Rb2PdS2 (Immm); ML-r2SCAN+SOC; spin-splitting parameter α of the valence band: 0.0000 eV Å
Ag2Cu8Zn15La9 (Pca21); ML-DFT (r2SCAN); C13: 53 GPa
Zn4SnPd4Pb3 (I4/mmm); ML-DFT (r2SCAN); spectral position of the reflectivity minimum: 487 nm
Rb2CdAt4 (P21/c); ML-r2SCAN+rVV10 shifted to the HSE06 gap; 589 nm absorption coefficient due to k-conserving transitions: 0.0 per μm
W3Se2S2O2 (P21/m); ML-r2SCAN and r2SCAN+rVV10; refraction index: 3.08
CaIn2Se2Te2 (Cccm); ML-r2SCAN+rVV10; C66: 16.5 GPa
Hf2ScAu (P4/mmm); ML-DFT (r2SCAN); electronic DOS at the Fermi energy: 0.84 per eV per atom
SrPu2Br8 (P-1); ML-r2SCAN+U; largest sphere-integrated spin magnetisation: 4.80 μB
In26TlP27 (F-43m); ML-DFT (r2SCAN); mean LO phonon frequency ω_LO: 40.3 meV
RhCdBaF7 (C2/c); ML-DFT (r2SCAN); E(VB) − E(VB−1): 0.001 eV
MgRh3 (I4/mmm); ML-DFT (r2SCAN); ratio of bulk to shear moduli (K/G): 2.10
Ce3CaK3S8 (R-3m); ML-r2SCAN+rVV10; ρ_0 × λ: 229 ×10⁻¹⁶ Ω m²